Estimates, from a fitted model

ML-estimated energy gap [electron volts]
GdCd2InSe5: 1.86
yttrium oxybromide: 5.78
orthorhombic K0.22Tl0.78I3Pb [Pnma]: 2.15
SbNO: 2.59
orthorhombic BaHgSnSe4 [Ama2]: 2.21
TiTlS1.7Te0.3: 0.78
Tm1.8Ho0.2O3: 5.49
KSnP: 1.06
CaRbB3S6: 3.34
Li4Ca0.2Sr0.8N2: 1.92
K9Bi13O24: 2.75
K2Al3CuSe6: 2.58
Y0.5Yb1.5O3: 4.68
K2Mg2(MoO4)3: 4.10
NdBMoS6: 2.00
Sc2Fe3Te4S2: 0.42
Si0.9Ge0.1C: 2.86
Cs2SnI4.94Cl1.06: 1.51
PdSe3: 0.85
trigonal Cu0.1Ni0.9H2O2 [P-3m1]: 3.01
Rb2BiMoCl3F8: 2.92
CsSi0.39Ge0.61BiS4 [P21/c]: 2.02
CsTb2Ag3S5: 2.30
Na3Cr0.1W0.9ClO4: 4.44
K2Sr(SeO4)2: 4.96
Zn2InVO6: 2.86
Fe0.12TeSn0.88: 0.28
In2Hg0.5Zn0.5Se4: 1.49
Cd0.95Cu0.05Cl2: 4.59
CdFe2Te2Br16: 1.98
KMg0.45Mn0.55P: 1.21
SnO1.88F0.12: 3.97